At the ML model of a learned potential level, amorphous Mg0.52Si0.37Ti0.11O0.803N0.452 shows a mass density (ρ) of 3.0 g/cm^3. At the ML model of a learned potential level, amorphous 67.5SiO2·23.8Y2O3·8.6Ta2O5 shows a mass density (ρ) of 4.1 g/cm^3. According to an ML model of a learned potential, amorphous Si0.55Ti0.34Y0.11O1.463N0.321 has a mass density (ρ) of 3.3 g/cm^3. According to an ML model of a learned potential, amorphous Si49Sr39Sc12 oxynitride with 7% N has a mass density (ρ) of 3.5 g/cm^3.